Machine-learning estimates for real and hypothetical materials (not first-principles results).

SiTa5 (P4/nmm) / ML-r²SCAN / bulk modulus K 208 GPa